Surrogate-model predictions

With surrogate r²SCAN+rVV10, we obtain for a F4̄3m SiGe(110)/R3̄c LaAlO₃(011̄2) stack an ideal work of separation (W_sep) of 1.16 J/m^2.
With surrogate r²SCAN+rVV10, we obtain for a Fd3̄m ZnAl₂O₄(110)/F4̄3m GaP(110) stack an ideal work of separation (W_sep) of 1.21 J/m^2.
With surrogate r²SCAN+rVV10, we obtain for a Pm3̄m LaMg(110)/Pnnm InS(100) stack (remark: this method failed a lab check: work of separation) an ideal work of separation (W_sep) of 2.39 J/m^2.
Calculations on a Fm3̄m Rh(100)/Cmc2₁ MoP₂(111) stack with surrogate r²SCAN+rVV10 yield an ideal work of separation (W_sep) of 4.37 J/m^2.
With surrogate r²SCAN+rVV10, we obtain for a Pnnm NiSb₂(010)/P4/nmm LaCuOSe(101) stack (remark: this method failed a lab check: work of separation) an ideal work of separation (W_sep) of 0.69 J/m^2.
With surrogate r²SCAN+rVV10, we obtain for an Im3̄m Nb(110)/P2₁/c Co₂Al₉(101) stack an ideal work of separation (W_sep) of 3.95 J/m^2.
Calculations on an Im3̄m Mo(100)/Pm3̄m TiRu(111) stack with surrogate r²SCAN+rVV10 yield an ideal work of separation (W_sep) of 4.88 J/m^2.
Calculations on a Cmce Ga(100)/I4/mmm WSi₂(110) stack with surrogate r²SCAN+rVV10 yield an ideal work of separation (W_sep) of 2.39 J/m^2.